Estimates, from a fitted model

# ML-estimated Poisson's ratio; ML-estimated volume per atom [Å³ per atom]; ML-estimated Hill shear modulus [GPa]; ML-estimated enthalpy of formation [eV per atom]
CoCu2Sn7: 0.30 20.9 35.9 -0.08
ZrAg2S3: 0.35 20.5 19.0 -0.9
LaHo2PO7: 0.30 13.13 63 -3.7
Ti6AlSi0.8B0.2C4: 0.18 12.19 139 -0.9
ZrNb4CLi4: 0.29 16.43 37.7 -0.16
Ba2Cu3Mo2Pd6O17: 0.35 13.60 30.5 -1.4
ZnGa2Ni3: 0.34 12.27 57 -0.42
Ni2C: 0.35 9.23 72 0.07
AuPb4: 0.41 27.3 10.1 -0.02
AlH6N8Pb5: 0.29 14.08 18.5 0.07
LiLu0.05Er0.95Ge: 0.18 19.68 52 -0.75
ZrAu: 0.32 19.63 61 -0.59
Co0.7497Mn0.3213Ag0.02Zn0.009Te: 0.28 21.4 26.2 -0.28
TiCl0.007C0.133N0.77: 0.21 9.89 185 -1.7
Ag2S0.9Se0.1: 0.42 19.35 10.6 -0.12
Dy2BaAl2O7: 0.25 12.15 96 -3.7